Estimated by a model fitted to DFT

Task: estimate the ML-predicted r2SCAN+rVV10 result for a film of tetragonal CoSn2 (101) on tetragonal MoSi2 (001).
Answer: work of separation 2 J/m²

Task: estimate the ML-predicted r2SCAN+rVV10 result for Fd-3m Si(110) on R-3m RbErS2(0001).
Answer: work of separation 0.3 J/m²

Task: estimate the ML-predicted r2SCAN+rVV10 result for a film of NaCl-type GdSb (100) on cubic CdTe (110) (remark: this method failed a lab check: work of separation).
Answer: work of separation 0.8 J/m²

Task: estimate the ML-predicted r2SCAN+rVV10 result for Fd-3m YPt2(100) on I41/a CaZnF4(001) (remark: this method failed a lab check: work of separation).
Answer: work of separation 1.7 J/m²

Task: estimate the ML-predicted r2SCAN+rVV10 result for a film of hexagonal WN (0001) on rhombohedral MoB2 (10-11).
Answer: work of separation 5.8 J/m²

Q: What does ML-predicted r2SCAN+rVV10 give for a film of hexagonal La (0001) on hcp Er (10-11)?
A: The work of separation is 2 J/m².

Task: estimate the ML-predicted r2SCAN+rVV10 result for a film of rhombohedral Ti8C5 (01-12) on orthorhombic FeAl3Si2 (100).
Answer: work of separation 2.8 J/m²

Task: estimate the ML-predicted r2SCAN+rVV10 result for a film of face-centered cubic Ni (100) on orthorhombic V2MoO8 (010) (remark: this method failed a lab check: work of separation).
Answer: work of separation 2.3 J/m²

Q: What does ML-predicted r2SCAN+rVV10 give for Pm-3m BaNbO3(100) on Pbcm CaNb2O4(100) (remark: this method failed a lab check: work of separation)?
A: The work of separation is 1.6 J/m².

Q: What does ML-predicted r2SCAN+rVV10 give for a film of hexagonal V2AlC (0001) on rhombohedral Al2O3 (0001) (remark: this method failed a lab check: work of separation)?
A: The work of separation is 2.7 J/m².

Task: estimate the ML-predicted r2SCAN+rVV10 result for a film of B2 HoHg (100) on tetragonal Cu2ZnSnSe4 (100) (remark: this method failed a lab check: work of separation).
Answer: work of separation 3 J/m²

Task: estimate the ML-predicted r2SCAN+rVV10 result for a film of orthorhombic Ti6Ge5 (010) on cubic LaRu2 (110).
Answer: work of separation 4 J/m²